Estimates, from a fitted model

Each compound, then its ML-estimated direct gap [eV]
aluminum indium phosphide (Al0.29In0.71P) is 2.33
BAs0.7N0.3 is 1.76
PbDyCuSe3 is 1.68
KP4ClO6 (No. 191) is 5.87
erbium manganese oxide (Er0.6Mn1.4O3) is 1.88
barium calcium oxide (Ba0.05Ca0.95O) is 6.47
K3Ta2AsS10.9Se0.1 is 2.50
Re8Co3SbCuO26 is 0.77
samarium cobalt oxide (Sm3Co5O12) is 2.21
magnesium osmium oxide (Mg2Os2O7) is 0.34
Ge0.98Zn0.02 is 0.82
As4Se10 is 1.76
RbBaSbS4 (Pnma) is 2.96
GeS5 is 2.99
Pd2MnSeS4 is 1.05
bismuth copper oxide (BiCuO2) is 2.16
Pb0.2Sr0.8Ti0.995Mn0.005O3 is 3.53
K2Sm2B2Se9 is 2.23
rubidium zirconium thallium oxide (RbZr3TlO7) is 4.42
Si3.96P2.65Sn0.04 is 1.32
Ti3N4 is 0.96
ZnAl2Se2S2 is 3.56
potassium indium silver sulfide (K3InAg16S11) is 1.51
silver potassium chromium oxide (Ag0.95K0.05CrO2) (No. 166) is 2.88